These notes report only estimates from a machine-learned model of what the named methods would give, not calculations or measurements. Some random noise has been added.

ML-predicted DFT (r2SCAN) predicts the interfacial segregation energy for the niobium interstitial at an interface site in the ScGe/Si(110) stack (remark: an idealized interface) to be -2.59 eV.
With exchange and correlation described by ML-predicted DFT (r2SCAN), the segregation energy (final minus initial energy as the dopant leaves the semiconductor interior for the best interface site) for an interstitial niobium atom at the interface between ScPt₃ (relaxed from COD 1523300) and Si(111) (remark: an idealized interface) is -2.12 eV.
Using ML-predicted DFT (r2SCAN), we find that the solute segregation energy (energy with the dopant at its preferred interface site less that with it in the semiconductor) for a single aluminum atom replacing Si at an interface site in the ZrSi₂/SiGe(001) stack (remark: an idealized interface) is -0.7 eV.
The ML-predicted DFT (r2SCAN) functional places the bulk-to-interface transfer energy (dopant energy at the best interface site minus that in the semiconductor) for the Ta_i defect where Y meets Ge(001) (remark: an idealized interface) at about -3.1 eV.
The ML-predicted DFT (r2SCAN) value of the segregation energy for beryllium on the Si sublattice at the plane of contact between Sc and SiGe(110) (remark: an idealized interface) is -0.65 eV.
Q: What is the ML-predicted DFT (r2SCAN) segregation energy for an extra tantalum atom between lattice sites where ErSi meets Ge(110) (remark: an idealized interface)? A: about -3.3 eV.
For the minimum segregation energy (interface minus semiconductor interior, at the most favourable site) for an interface between Ti₂Ga₃ and Si(111) containing the zirconium interstitial (remark: an idealized interface), the ML-predicted DFT (r2SCAN) value is -1.7 eV.
System: a single sulfur atom replacing Ge at the interface that Ge(001) forms with Lu₃Si₅ (AlB2 type with ordered vacancies) (remark: an idealized interface); functional: ML-predicted DFT (r2SCAN); minimum segregation energy (interface minus semiconductor interior, at the most favourable site): about -3.9 eV.
Here the segregation energy (energy change on moving the dopant from inside the semiconductor to its most stable interface site) for interstitial fluorine at the interface of Lu₀.₈Ti₀.₂O₁.₆ on Si(001) (remark: an idealized interface; a learned potential made the glass) is given by ML-predicted DFT (r2SCAN) as -2.5 eV.
The ML-predicted DFT (r2SCAN) interfacial segregation energy (energy at the preferred interface site, taking the semiconductor interior as zero) for one scandium atom in an interstitial position at the interface of Si(001) with an overlayer of Nb₃Rh (relaxed from COD 1538197) (remark: an idealized interface) is -2.7 eV.
The table lists the ML-predicted DFT (r2SCAN) segregation energy (best interface site versus semiconductor bulk, negative values favour pile-up) for an interstitial silver atom in the interfacial region of PdGe (MnP type)/Ge(111) (remark: an idealized interface) as -1.9 eV.
ML-predicted DFT (r2SCAN) predicts the dopant segregation energy (positive if the dopant prefers the semiconductor interior to every interface site) for one arsenic atom in place of a host Si atom at an interface site in the RhSi (FeSi type)/SiGe(001) stack (remark: an idealized interface) to be about -0.9 eV.
Within the ML-predicted DFT (r2SCAN) approximation, the segregation energy (minimum dopant energy over interface sites minus its energy within the semiconductor) for substitutional carbon at the interface that Si(110) forms with Er (hcp) (remark: an idealized interface) takes the value about -1.8 eV.
For a system consisting of an extra carbon atom between lattice sites at the plane of contact between LaIr₂ (relaxed from COD 2310884) and Si(110) (remark: an idealized interface), the ML-predicted DFT (r2SCAN) segregation energy per atom (most stable interface position minus a position inside the semiconductor) is -2.5 eV.
ML-predicted DFT (r2SCAN) puts the interface segregation energy (lowest-energy interface site minus semiconductor bulk site) for the Al_Si substitutional defect located at the Si(001)/Ca boundary (remark: an idealized interface) at -1.4 eV.
Applied to interstitial hydrogen at the Ge(001) face beneath a layer of TiO₂ (remark: an idealized interface; a learned potential made the glass), ML-predicted DFT (r2SCAN) gives the minimum segregation energy (interface minus semiconductor interior, at the most favourable site) as -2.5 eV.
